Properties predicted by machine learning for real and hypothetical materials (not calculations):

AuTc gate on a-HfSiO4, interfacial oxygen 2 nm⁻² by ML-r²SCAN (remark: a learned potential made the glass; this method failed a lab check) => effective work function 5.22 eV
PtV gate on a-ZrO2 by ML-r²SCAN (remark: a learned potential made the glass; this method failed a lab check) => effective work function 4.30 eV
crystalline Ta3Mo gate on a-HfSiO4, interfacial oxygen 2 nm⁻² by ML-r²SCAN (remark: a learned potential made the glass; this method failed a lab check) => effective work function 4.19 eV
NbTi gate on a-ZrO2 by ML-r²SCAN (remark: a learned potential made the glass; this method failed a lab check) => effective work function 3.83 eV
Bi3Zr gate on a-HfO2 by ML-r²SCAN (remark: a learned potential made the glass; this method failed a lab check) => effective work function 3.92 eV
crystalline Hf3Al on amorphous HfO2 with 2 O/nm² between them by ML-r²SCAN (remark: a learned potential made the glass; this method failed a lab check) => effective work function 3.58 eV
AuPt gate on a-HfSiO4, interfacial oxygen 2 nm⁻² by ML-r²SCAN (remark: a learned potential made the glass; this method failed a lab check) => effective work function 5.95 eV
crystalline W3YN4 gate on a-Al2O3, interfacial oxygen 4.5 nm⁻² by ML-r²SCAN (remark: a learned potential made the glass; this method failed a lab check) => effective work function 4.45 eV
Al3Hf on amorphous ZrO2 by ML-r²SCAN (remark: a learned potential made the glass; this method failed a lab check) => effective work function 3.68 eV
TiSr gate on a-Al2O3 by ML-r²SCAN (remark: a learned potential made the glass; this method failed a lab check) => effective work function 3.26 eV
SnSi gate on a-ZrO2 by ML-r²SCAN (remark: a learned potential made the glass; this method failed a lab check) => effective work function 3.99 eV
Ta3Tl gate on a-HfO2 by ML-r²SCAN (remark: a learned potential made the glass; this method failed a lab check) => effective work function 3.86 eV
crystalline Hf3SnC4 gate on a-Al2O3 by ML-r²SCAN (remark: a learned potential made the glass; this method failed a lab check) => effective work function 4.38 eV
crystalline PdW on amorphous Al2O3 by ML-r²SCAN (remark: a learned potential made the glass; this method failed a lab check) => effective work function 4.61 eV
HfAl gate on a-HfSiO4 by ML-r²SCAN (remark: a learned potential made the glass; this method failed a lab check) => effective work function 3.96 eV
crystalline IrNb on amorphous HfO2 by ML-r²SCAN (remark: a learned potential made the glass; this method failed a lab check) => effective work function 4.19 eV
crystalline SrN gate on a-Al2O3 by ML-r²SCAN (remark: a learned potential made the glass; this method failed a lab check) => effective work function 3.37 eV
W3Ta on amorphous Al2O3 with 4.5 O/nm² between them by ML-r²SCAN (remark: a learned potential made the glass; this method failed a lab check) => effective work function 4.39 eV
crystalline W3MoN4 on amorphous HfO2 with 2 O/nm² between them by ML-r²SCAN (remark: a learned potential made the glass; this method failed a lab check) => effective work function 4.54 eV
crystalline Ta3Zr gate on a-HfO2, interfacial oxygen 2 nm⁻² by ML-r²SCAN (remark: a learned potential made the glass; this method failed a lab check) => effective work function 3.74 eV
crystalline TiRu on amorphous Al2O3 with 4.5 O/nm² between them by ML-r²SCAN (remark: a learned potential made the glass; this method failed a lab check) => effective work function 4.27 eV
LaNb gate on a-ZrO2 by ML-r²SCAN (remark: a learned potential made the glass; this method failed a lab check) => effective work function 3.57 eV
Pt3Re gate on a-HfO2 by ML-r²SCAN (remark: a learned potential made the glass; this method failed a lab check) => effective work function 4.85 eV
crystalline N3Be gate on a-Al2O3, interfacial oxygen 4.5 nm⁻² by ML-r²SCAN (remark: a learned potential made the glass; this method failed a lab check) => effective work function 5.08 eV
crystalline IrZn on amorphous ZrO2 with 4.5 O/nm² between them by ML-r²SCAN (remark: a learned potential made the glass; this method failed a lab check) => effective work function 4.99 eV
NiTc on amorphous ZrO2 with 7 O/nm² between them by ML-r²SCAN (remark: a learned potential made the glass; this method failed a lab check) => effective work function 5.05 eV
Ti3Sn on amorphous Al2O3 by ML-r²SCAN (remark: a learned potential made the glass; this method failed a lab check) => effective work function 3.86 eV
BaCo gate on a-Al2O3 by ML-r²SCAN (remark: a learned potential made the glass; this method failed a lab check) => effective work function 3.23 eV
W3Hf gate on a-SiO2 by ML-r²SCAN (remark: a learned potential made the glass; this method failed a lab check) => effective work function 3.94 eV
CoV on amorphous Al2O3 by ML-r²SCAN (remark: a learned potential made the glass; this method failed a lab check) => effective work function 4.04 eV
BaLa gate on a-ZrO2, interfacial oxygen 2 nm⁻² by ML-r²SCAN (remark: a learned potential made the glass; this method failed a lab check) => effective work function 3.48 eV
largely disordered LaMg on amorphous ZrO2 with 4.5 O/nm² between them by ML-r²SCAN (remark: a learned potential made the glass; this method failed a lab check) => effective work function 3.44 eV